Estimated by a model fitted to DFT

At the surrogate hybrid DFT (HSE06) level, Ba substituting for Ga next to the N self-interstitial in gallium mononitride (GaN) shows a binding energy (positive if they attract) (between neutral defects) of 1.87 eV.